| Compound | Method | Remark | Electron barrier [eV] |
|---|---|---|---|
| film of fcc copper(111) on trigonal praseodymium oxysulfide (0001), fit 4 | ML-r2SCAN+rVV10 with HSE06 band edges | this method failed a lab check; 4f levels left out | 1.42 |
| film of hexagonal nickel antimonide (10$\bar{1}$1) on rhombohedral LaCuO$_{2}$(01$\bar{1}$2) | ML-r2SCAN+rVV10 with HSE06 band edges | this method failed a lab check | 1.60 |
| film of cubic yttrium monoselenide (100) on trigonal tin diselenide (0001) | ML-r2SCAN+rVV10 with HSE06 band edges | this method failed a lab check | 0.11 |
| film of tetragonal trinickel phosphide (110) on tetragonal Ag$_{2}$BaGeS$_{4}$(100) | ML-r2SCAN+rVV10 with HSE06 band edges | this method failed a lab check | 1.09 |
| film of cubic iron(II,III) oxide (100) on cubic sodium chloride (100), fit 2 | ML-r2SCAN+rVV10 with HSE06 band edges | this method failed a lab check | 2.65 |
| I4/mmm Gd2BiO2(001) on P4/nmm BiOF(001) | ML-r2SCAN+rVV10 with HSE06 band edges | this method failed a lab check; 4f levels left out | 0.58 |
| film of monoclinic niobium ditelluride (20$\bar{1}$) on CaNi$_{2}$P$_{2}$(0001) (P$\bar{3}$m1) | ML-r2SCAN+rVV10 with HSE06 band edges | this method failed a lab check | 0.80 |
| film of hexagonal tungsten carbide (10$\bar{1}$0) on rhombohedral RbNdS$_{2}$(0001) | ML-r2SCAN+rVV10 with HSE06 band edges | this method failed a lab check; 4f levels left out | 2.80 |
| film of face-centered cubic gold(110) on wurtz-stannite AgCd$_{2}$GaS$_{4}$(010) | ML-r2SCAN+rVV10 with HSE06 band edges | this method failed a lab check | 0.93 |
| film of cubic titanium nitride (100) on β-CdUO$_{4}$(010) | ML-r2SCAN+rVV10 with HSE06 band edges | this method failed a lab check | 0.63 |
| Pm-3m NbO(100) on Pm-3m RbHgF3(100) | ML-r2SCAN+rVV10 with HSE06 band edges | this method failed a lab check | -0.28 |
| Pm-3m Pd3Sn(111) on I-42d ZnSnSb2(110) | ML-r2SCAN+rVV10 with HSE06 band edges | this method failed a lab check | 0.20 |
| film of cubic TmMg(110) on cubic iridium triphosphide (110) | ML-r2SCAN+rVV10 with HSE06 band edges | this method failed a lab check; 4f levels left out | 1.01 |
| film of rhombohedral Bi$_{4}$Se$_{3}$(0001) on tetragonal niobium dioxide (101) | ML-r2SCAN+rVV10 with HSE06 band edges | this method failed a lab check | 0.43 |
| film of face-centered cubic aluminum(110) on high-temperature barium germanate (001) | ML-r2SCAN+rVV10 with HSE06 band edges | this method failed a lab check | 0.31 |
| Pm-3m PrCd(100) on F-43m InSb(110) | ML-r2SCAN+rVV10 with HSE06 band edges | this method failed a lab check; 4f levels left out | -0.18 |
| film of tetragonal copper dialuminide (101) on orthorhombic ZrGeTe$_{4}$(010) | ML-r2SCAN+rVV10 with HSE06 band edges | this method failed a lab check | 0.39 |
| film of hexagonal Ta$_{2}$AlC(0001) on tetragonal tristrontium silicate (101) | ML-r2SCAN+rVV10 with HSE06 band edges | this method failed a lab check | 1.89 |
| Pnma PtSi(100) on Fd-3m Gd2Ti2O7(110) | ML-r2SCAN+rVV10 with HSE06 band edges | this method failed a lab check; 4f levels left out | 0.67 |
| film of hexagonal tantalum diboride (10$\bar{1}$2) on tetragonal lithium hydroxide (001) | ML-r2SCAN+rVV10 with HSE06 band edges | this method failed a lab check | 1.07 |
| film of hexagonal tungsten mononitride (0001) on rhombohedral Ge$_{4}$As$_{2}$Te$_{7}$(0001) | ML-r2SCAN+rVV10 with HSE06 band edges | this method failed a lab check | 0.04 |
| film of body-centered cubic vanadium(110) on palmierite-type strontium orthovanadate (0001) | ML-r2SCAN+rVV10 with HSE06 band edges | this method failed a lab check | 0.40 |
| film of 3C-Ag(110) on cubic potassium bromide (100) | ML-r2SCAN+rVV10 with HSE06 band edges | this method failed a lab check | 1.98 |
| film of trigonal dititanium oxide (0001) on cubic aluminum arsenide (110) | ML-r2SCAN+rVV10 with HSE06 band edges | this method failed a lab check | 0.64 |